Estimates, from a fitted model

For each compound: ML-estimated Debye temperature [K]; ML-estimated formation enthalpy [eV per atom]; ML-estimated total thermal conductivity [W/mK]; ML-estimated bulk modulus [GPa]; ML-estimated hardness [HV]
Zr2Ni0.2Mn0.8 is 257 -0.18 7.0 100 518
Cu1 La3 is 152 -0.11 4.15 30 130
Au0.7Ta0.3 is 238 -0.12 32.7 190 300
Gd2 Hg17 is 112 -0.21 12.2 50 100
Mg3Sb0.4826B0.0149Bi1.4925Te0.01 is 182 -0.37 1.13 41 64
Cu1 Ga1 Se3 Zn1 is 264 -0.68 2.86 67 290
Pd4 Sb12 Sr1 (Im-3) is 204 -0.40 4.93 76 420
La0.95Ce0.05Fe4As12 is 425 -0.40 3.64 120 800